Estimates, from a fitted model

For each compound: ML-estimated Debye temperature [K]; ML-estimated compression modulus [GPa]; ML-estimated fusion temperature [K]; ML-estimated coefficient of thermal conductivity [W m⁻¹ K⁻¹]; ML-estimated ΔH_f [eV/atom]
YBi2Pd2Se2O4 is 239 76 1300 2.27 -1.41
As1 Se1 V1 is 349 101 1400 3.25 -0.62
Bi0.6Ge0.4Pd is 174 101 890 12.3 -0.36
PrZn3 (Pm-3m) is 275 67 1200 17.0 -0.38
K0.96Cs0.04Cl is 221 17.8 1000 4.36 -2.27
P6 Rh9 Sr3 Ta1 is 350 148 1800 14.4 -0.95
Cd3 Se9 Yb4 is 186 56 1500 1.66 -1.47
YCrAs3 (Pbcm) is 307 101 1400 4.65 -0.75